Estimates, from a fitted model

Columns: ML-estimated band gap [eV]; ML-estimated thermal conductivity k [W/(m K)]; ML-estimated formation enthalpy [eV/atom]
CsLaSiS₄, 4.03, 0.92, -1.7
Rb2Ce(AsO4)2, 2.71, 2.14, -2.3
Bi₄S₅Br₂, 1.45, 0.73, -0.48
LiSnSbS₄, 1.82, 0.89, -0.67
Li₂CuMo₁.₂W₀.₈O₈, 2.33, 2.33, -2.0
Rb2Li3InO4, 4.08, 2.20, -1.9
Bi0.47Sb1.53Te4Pb, 0.21, 0.85, -0.20
LiMgP₀.₅₈V₀.₄₂O₄, 3.58, 2.77, -2.8